Estimates for ideal, clean interfaces

* CdSnAs2 (100) (I-42d) on top of BaNb2O6 (001) (C2221): ML-r²SCAN+rVV10 interfacial work of separation 0.4 J/m^2
* SmSF (001) (P4/nmm) on top of ZnGa2O4 (110) (Fd-3m): ML-r²SCAN+rVV10 interfacial work of separation 0.9 J/m^2
* Nb (110) (Im-3m) on top of Ti2O3 (01-12) (R-3c): ML-r²SCAN+rVV10 interfacial work of separation 2.6 J/m^2
* PdTe (10-10) (P63/mmc) on top of ZrO2 (110) (Fm-3m): ML-r²SCAN+rVV10 (remark: this method failed a lab check: work of separation) interfacial work of separation 0.4 J/m^2